Estimates, from a fitted model

For each compound: ML-estimated band gap [electron volts]; ML-estimated highest optical mode frequency [cm⁻¹]
Ba<sub>3</sub>Y<sub>2</sub>P<sub>4</sub>O<sub>16</sub> is 7.1, 1100
Cd<sub>0.11</sub>Zn<sub>0.89</sub>S<sub>0.5</sub>Se<sub>0.5</sub> is 2.8, 320
Bi<sub>2</sub>AlS<sub>4</sub>Cl is 1.5, 430
Sr2Cd0.25Mn0.75Ge2O7 is 3.4, 860
Cs<sub>2</sub>CuF<sub>0.85</sub>Br<sub>3.15</sub> is 1.9, 340
HoAgTe2 is 1.2, 160
CoBr<sub>1.92</sub>Cl<sub>0.08</sub> [No. 166] is 3.6, 280
Rb0.98Cs0.02BeSb is 1.4, 550
Ta<sub>5</sub>La<sub>2</sub>Cs<sub>3</sub>O<sub>17</sub> is 3.8, 890
YSc<sub>3</sub>Se<sub>6</sub> [No. 11] is 1.2, 280
GaInK<sub>2</sub>Te<sub>4</sub> is 1.6, 220
K<sub>2</sub>Gd<sub>2</sub>Sb<sub>2</sub>Se<sub>3.24</sub>S<sub>5.76</sub> is 1.8, 350
Tl0.97Ca0.03KHfS3 is 1.9, 350
Cl<sub>5</sub>Rb<sub>2</sub>Tl is 3.2, 290
K<sub>2</sub>SSi<sub>2</sub>O<sub>6</sub> is 5.6, 1100
Cd<sub>2</sub>MgAs<sub>2</sub> [No. 164] is 0.66, 220
Be<sub>0.95</sub>Zn<sub>0.05</sub>Cu<sub>2</sub>SnSe<sub>4</sub> is 1.3, 510
Ag<sub>2</sub>GeTe<sub>2.85</sub>S<sub>0.15</sub> is 0.33, 280
Zn<sub>3</sub>NdP<sub>3</sub> is 0.50, 330
Ag<sub>1.92</sub>Na<sub>0.08</sub>Sb<sub>4</sub>O<sub>11</sub> is 2.7, 810
SC<sub>2</sub>As<sub>2</sub> is 2.4, 1600
CoEuO<sub>3</sub> is 1.3, 630
La<sub>5</sub>CeIO<sub>11</sub> is 3.4, 660
Ba3Cs3MgSm3Te10 is 2.0, 180
BeNaP is 2.1, 620
Li<sub>2</sub>GePbSe<sub>4</sub> is 1.7, 360
LaH<sub>5</sub>CN<sub>2</sub>Cl<sub>3</sub> is 5.1, 3000
Sm<sub>5</sub>SnPb<sub>4</sub>S<sub>12</sub> is 1.6, 300
Ba<sub>0.94</sub>Sr<sub>0.06</sub>TaO<sub>2</sub>N [No. 140] is 1.9, 740
Cd<sub>4</sub>Zn<sub>11</sub>Te<sub>3</sub>Se<sub>12</sub> is 2.1, 230
SiIn2Te3 is 0.71, 390
Cu3C0.06N0.94O0.396 is 1.8, 860